formula  space group  functional  electron effective mass m* [mₑ]
YGaI4  C2/m  ML-r²SCAN+rVV10  0.8
KLi2PrCdS4  P-6m2  ML-r²SCAN+rVV10  0.6